Machine-learning estimates, not calculations

Pm$\bar{3}$m HoRh(110) on top of P6$_{3}$mc Ru$_{7}$B$_{3}$(11$\bar{2}$0) by ML-estimated r2SCAN+rVV10 => work of separation (WoS) 3.96 J/m^2
Pm-3m FeRh(100) on P42/mnm SnO2(110) by ML-estimated r2SCAN+rVV10 (remark: this method failed a lab check: work of separation) => work of separation (WoS) 2.76 J/m^2
P6/mmm BaAg5(0001) on P21/c MoO2(10-1) by ML-estimated r2SCAN+rVV10 => work of separation (WoS) 1.44 J/m^2
Im$\bar{3}$m Ta(110) on top of Pnma Ir$_{3}$Si$_{4}$(100) by ML-estimated r2SCAN+rVV10 => work of separation (WoS) 4.31 J/m^2
P6$_{3}$/mmc K$_{3}$Sb(0001) on top of P$\bar{3}$m1 TiS$_{2}$(0001) by ML-estimated r2SCAN+rVV10 => work of separation (WoS) 0.81 J/m^2
P$\bar{6}$m2 MoP(10$\bar{1}$1) on top of R$\bar{3}$ Y$_{6}$WO$_{12}$(10$\bar{1}$1) by ML-estimated r2SCAN+rVV10 (remark: this method failed a lab check: work of separation) => work of separation (WoS) 1.9 J/m^2
Fm-3m HfB12(100) on I222 Ag2BaSnSe4(001) by ML-estimated r2SCAN+rVV10 (remark: this method failed a lab check: work of separation) => work of separation (WoS) 1.59 J/m^2
R$\bar{3}$m BaTiF$_{6}$(10$\bar{1}$0) on top of I222 Ag$_{2}$BaSnS$_{4}$(001) by ML-estimated r2SCAN+rVV10 => work of separation (WoS) 0.49 J/m^2